Machine-learning estimates, not calculations

formula & space group & case & functional & remark & result \\
\hline
m-ZrO$_2$ & - & complex of a Ta atom occupying a Zr lattice site and a C interstitial defect & surrogate HSE06 & shallow levels aren't counted & transition level below conduction band (+5/+2) 2.59 eV \\
monoclinic HfO$_2$ & P2$_1$/c, monoclinic & complex of a B atom occupying a Hf lattice site and a F atom occupying an O lattice site & surrogate HSE06 & shallow levels aren't counted & transition level below conduction band (-1/-2) 0.52 eV \\
zinc-blende InP & F-43m & Nb on In's site next to S on P's site & surrogate HSE06 & shallow levels aren't counted & transition level below conduction band (+3/+2) 1.22 eV \\
MgO & Fm$\bar{3}$m, cubic & complex of a Cl atom occupying an O lattice site and a Ti atom occupying a Mg lattice site & ML-predicted HSE06 & shallow levels aren't counted & transition level below conduction band (+2/+1) 2.37 eV \\
rhombohedral LaAlO$_3$ & - & complex of an As atom occupying a La lattice site and a Sr atom occupying a La lattice site & ML-predicted HSE06 & shallow levels aren't counted & transition level below conduction band (-3/-5) 0.26 eV \\
zinc-blende BAs & - & complex of a Ta atom occupying a B lattice site and a Li interstitial defect & estimated HSE06 & shallow levels aren't counted & transition level below conduction band (+3/+2) 1.68 eV \\
2H-WS$_2$ & P6$_3$/mmc, hexagonal & complex of an As atom occupying a S lattice site and a Sr atom occupying a W lattice site & ML-HSE06 & shallow levels aren't counted & transition level below conduction band (0/-1) 1.04 eV \\
wurtzite GaN & P63mc & C on N's site next to interstitial Cr & surrogate HSE06 & shallow levels aren't counted & transition level below conduction band (+1/0) 0.76 eV \\
rutile TiO$_2$ & P4$_2$/mnm, tetragonal & complex of a Mg atom occupying a Ti lattice site and a K interstitial defect & surrogate HSE06 & shallow levels aren't counted & transition level below conduction band (+1/-1) 2.95 eV \\
wurtzite AlN & P63mc & Fe on Al's site next to Sr on Al's site & ML-estimated HSE06 & shallow levels aren't counted & transition level below conduction band (+2/+1) 5.48 eV \\
c-Si & - & complex of an Al substitutional and a Mn interstitial defect & estimated HSE06 & shallow levels aren't counted & transition level below conduction band (+1/0) 0.26 eV \\
C-type Y$_2$O$_3$ & - & complex of an Ag atom occupying an Y lattice site and a Cd atom occupying an Y lattice site & estimated HSE06 & shallow levels aren't counted & transition level below conduction band (-2/-3) 3.43 eV \\
zircon-type ZrSiO$_4$ & - & complex of an In atom occupying a Zr lattice site and a Sb atom occupying a Si lattice site & ML-predicted HSE06 & shallow levels aren't counted & transition level below conduction band (0/-2) 1.44 eV \\
InGaZnO$_4$ & P2/m, monoclinic & complex of a S atom occupying an O lattice site and a W atom occupying a Zn lattice site, ordered mixed crystal & surrogate HSE06 & shallow levels aren't counted & transition level below conduction band (+3/+2) 0.92 eV \\
h-BN & P6$_3$/mmc, hexagonal & complex of a N-on-B antisite defect and a K interstitial defect & surrogate HSE06 & shallow levels aren't counted & transition level below conduction band (+1/0) 2.64 eV \\
beta-Ga$_2$O$_3$ & - & complex of a Se atom occupying an O lattice site and a Ga vacancy & surrogate HSE06 & shallow levels aren't counted & transition level below conduction band (+1/0) 1.96 eV \\
CaF2 & Fm-3m & Li on Ca's site next to interstitial Cl & ML-estimated HSE06 & shallow levels aren't counted & transition level below conduction band (+1/0) 7.97 eV \\
α-quartz GeO$_2$ & - & complex of a Mg atom occupying a Ge lattice site and a Li interstitial defect & ML-predicted HSE06 & shallow levels aren't counted & transition level below conduction band (+2/+1) 5.23 eV \\
4H-SiC & - & complex of a H atom occupying a Si lattice site and a Sb atom occupying a Si lattice site & ML-HSE06 & shallow levels aren't counted & transition level below conduction band (0/-1) 1.8 eV \\
sapphire (Al$_2$O$_3$) & - & complex of a Ba atom occupying an Al lattice site and a C interstitial defect & ML-estimated HSE06 & shallow levels aren't counted & transition level below conduction band (-2/-3) 2.07 eV \\
bixbyite In$_2$O$_3$ & - & complex of an As atom occupying an O lattice site and a Lu atom occupying an In lattice site & ML-predicted HSE06 & shallow levels aren't counted & transition level below conduction band (+3/+1) 0.94 eV \\
HfSiO4 & I41/amd & Br on O's site next to N on O's site & estimated HSE06 & shallow levels aren't counted & transition level below conduction band (0/-2) 1.12 eV \\
zinc-blende ZnSe & F-43m & Li on Zn's site next to interstitial Ni & estimated HSE06 & shallow levels aren't counted & transition level below conduction band (0/-1) 0.95 eV \\
hexagonal La$_2$O$_3$ & P$\bar{3}$m1, trigonal & complex of an In atom occupying a La lattice site and a F interstitial defect & surrogate HSE06 & shallow levels aren't counted & transition level below conduction band (-1/-3) 0.57 eV \\